1. magnesium selenide/In0.1875Al0.8125As0.25Sb0.75 heterojunction, pseudomorphic on InP(001): ML-HSE06 with spin–orbit coupling (remark: this method failed a lab check) conduction band offset of the second layer with respect to the first layer 0.08 eV
2. In0.4375Ga0.5625P/Zn0.3125Cd0.6875S on Zn0.4375Mg0.5625S(110): ML-HSE06 with spin–orbit coupling (remark: this method failed a lab check) conduction band offset of the second layer with respect to the first layer -0.51 eV
3. AlAs1−xPx (x = 0.5)/GaAs1−xSbx (x = 0.0625) heterojunction, pseudomorphic on AlP(110): ML-HSE06 with spin–orbit coupling (remark: this method failed a lab check) conduction band offset of the second layer with respect to the first layer 0.31 eV
4. GaAs/In0.75Ga0.25P on GaAs0.1875P0.8125(001): ML-HSE06 with spin–orbit coupling (remark: this method failed a lab check) conduction band offset of the second layer with respect to the first layer -0.21 eV
5. AlAs0.4375P0.5625/AlP on GaAs0.1875P0.8125(001): ML-HSE06 with spin–orbit coupling (remark: this method failed a lab check) conduction band offset of the second layer with respect to the first layer -0.08 eV
6. Si1−xGex (x = 0.25)/Si1−xGex (x = 0.53125) heterojunction, pseudomorphic on Si0.25Ge0.75(001): ML-HSE06 with spin–orbit coupling (remark: this method failed a lab check) conduction band offset of the second layer with respect to the first layer 0.27 eV
7. indium arsenide/GaAs1−xSbx (x = 0.125) heterojunction, pseudomorphic on GaAs(110): ML-HSE06 with spin–orbit coupling (remark: this method failed a lab check) conduction band offset of the second layer with respect to the first layer 0.55 eV
8. Hg0.6875Cd0.3125S0.0625Se0.9375/HgxZn1−xTe (x = 0.5625) heterojunction, pseudomorphic on CdSe0.6875Te0.3125(001): ML-HSE06 with spin–orbit coupling (remark: this method failed a lab check) conduction band offset of the second layer with respect to the first layer 0.86 eV
9. Hg0.625Zn0.0625Mg0.3125S/InxGa1−xP (x = 0.8125) heterojunction, pseudomorphic on Zn0.625Cd0.375Se(001): ML-HSE06 with spin–orbit coupling (remark: this method failed a lab check) conduction band offset of the second layer with respect to the first layer 0.63 eV
10. InxGa1−xAs (x = 0.6875)/gallium antimonide heterojunction, pseudomorphic on GaSb(001): ML-HSE06 with spin–orbit coupling (remark: this method failed a lab check) conduction band offset of the second layer with respect to the first layer 0.87 eV
11. In0.4375Ga0.5625As0.9375Sb0.0625/In0.125Al0.625Ga0.25As0.5Sb0.5 on AlAs(001): ML-HSE06 with spin–orbit coupling (remark: this method failed a lab check) conduction band offset of the second layer with respect to the first layer 0.60 eV
12. AlAs1−xSbx (x = 0.25)/AlAs1−xSbx (x = 0.8125) heterojunction, pseudomorphic on In0.6875Al0.3125As(001): ML-HSE06 with spin–orbit coupling (remark: this method failed a lab check) conduction band offset of the second layer with respect to the first layer 0.32 eV
13. InxGa1−xAs (x = 0.4375)/InxGa1−xP (x = 0.5625) heterojunction, pseudomorphic on InAs(001): ML-HSE06 with spin–orbit coupling (remark: this method failed a lab check) conduction band offset of the second layer with respect to the first layer 0.43 eV
14. HgxMg1−xTe (x = 0.1875)/cadmium telluride heterojunction, pseudomorphic on CdTe(110): ML-HSE06 with spin–orbit coupling (remark: this method failed a lab check) conduction band offset of the second layer with respect to the first layer -0.38 eV
15. In0.9375Ga0.0625As/In0.875Al0.125Sb on Al0.5625Ga0.4375Sb(001): ML-HSE06 with spin–orbit coupling (remark: this method failed a lab check) conduction band offset of the second layer with respect to the first layer 0.91 eV
16. In0.125Al0.875N/Al0.375Ga0.625N on In0.0625Al0.9375N(0001): ML-HSE06 with spin–orbit coupling (remark: this method failed a lab check) conduction band offset of the second layer with respect to the first layer -0.16 eV
17. ZnxCd1−xSe (x = 0.5)/Hg0.125Zn0.875S0.4375Te0.5625 heterojunction, pseudomorphic on InP(001): ML-HSE06 with spin–orbit coupling (remark: this method failed a lab check) conduction band offset of the second layer with respect to the first layer 0.46 eV
18. indium arsenide/InxAl1−xSb (x = 0.625) heterojunction, pseudomorphic on GaSb(110): ML-HSE06 with spin–orbit coupling (remark: this method failed a lab check) conduction band offset of the second layer with respect to the first layer 1.17 eV
19. In0.625Al0.25Ga0.125As/Al0.375Ga0.625As0.0625Sb0.9375 heterojunction, pseudomorphic on InP(110): ML-HSE06 with spin–orbit coupling (remark: this method failed a lab check) conduction band offset of the second layer with respect to the first layer 0.58 eV
20. Al0.625Ga0.375As0.875P0.125/AlAs on Ge(110): ML-HSE06 with spin–orbit coupling (remark: this method failed a lab check) conduction band offset of the second layer with respect to the first layer -0.17 eV
21. Zn0.3125Cd0.6875Te/Hg0.5Zn0.5Te on CdTe(001): ML-HSE06 with spin–orbit coupling (remark: this method failed a lab check) conduction band offset of the second layer with respect to the first layer -0.50 eV
22. InxGa1−xAs (x = 0.375)/InAs1−xPx (x = 0.5625) heterojunction, pseudomorphic on InP(001): ML-HSE06 with spin–orbit coupling (remark: this method failed a lab check) conduction band offset of the second layer with respect to the first layer 0.09 eV
23. In0.1875Al0.0625Ga0.75As/Zn0.375Cd0.625S on GaAs(001): ML-HSE06 with spin–orbit coupling (remark: this method failed a lab check) conduction band offset of the second layer with respect to the first layer -0.20 eV
24. GaAs/Al0.1875Ga0.8125As on ZnSe(001): ML-HSE06 with spin–orbit coupling (remark: this method failed a lab check) conduction band offset of the second layer with respect to the first layer 0.13 eV